Learned estimates of DFT results for possibly hypothetical materials (not first-principles results)

We ran ML-r2SCAN with HSE06 band edges on Cl incorporated on the O sublattice (ClO) in tetragonal Ba4Sn3O10 in No. 139 (remark: further charges may be stable) and found that its (−/0) charge transition level above the VBM is 3.31 eV.
When a Ge self-interstitial (Ge_i) in tetragonal Sn2Ge in No. 138 is calculated with ML-r2SCAN with HSE06 band edges (remark: further charges may be stable), the (−/0) charge transition level above the VBM is 0.48 eV.
We ran ML-HSE06 on a Rb antisite on the Bi site (RbBi) in trigonal RbBiMo2O8 in No. 164 (remark: further charges may be stable) and found that its (−/0) charge transition level above the VBM is 1.03 eV.
We ran ML-HSE06 on P on S's site in Mn4Sb2S7 in P-1 (remark: further charges may be stable) and found that its (−/0) charge transition level above the VBM is 0.16 eV.